# Values estimated by a neural network for known or invented materials

[ML-r²SCAN] CdTcO4Cl (space group P-1): average longitudinal optical (LO) phonon energy = 31.3 meV
[ML-r²SCAN] lanthanum monosilicate (space group C2/c): average longitudinal optical (LO) phonon energy = 56.7 meV
[ML-r²SCAN] BeMgSeS (space group P4_2/m): average longitudinal optical (LO) phonon energy = 53.3 meV
[ML-r²SCAN] SnSeO3 (space group P2_1/m): average longitudinal optical (LO) phonon energy = 37.3 meV
[ML-r²SCAN] B7O3N5 (space group Aea2): average longitudinal optical (LO) phonon energy = 124.5 meV
[ML-r²SCAN] Li16FeGe8Pb7O32 (space group P2_1/m): average longitudinal optical (LO) phonon energy = 46.6 meV
[ML-r²SCAN] Ca2MgWO6 (space group P21/c): average longitudinal optical (LO) phonon energy = 75.5 meV
[ML-r²SCAN+rVV10 and r²SCAN] HoRbS2 (space group R-3m): average longitudinal optical (LO) phonon energy = 34.2 meV
[ML-r²SCAN] Rb5CoO2S (space group P4/mmm): average longitudinal optical (LO) phonon energy = 20.3 meV
[ML-r²SCAN+rVV10 and r²SCAN] TiAgF6 (space group C2/m): average longitudinal optical (LO) phonon energy = 52.5 meV
[ML-r²SCAN+rVV10 and r²SCAN] RbLiS (space group Pnma): average longitudinal optical (LO) phonon energy = 30.2 meV
[ML-r²SCAN] NbCuO2 (space group P6_3/mmc): average longitudinal optical (LO) phonon energy = 62.6 meV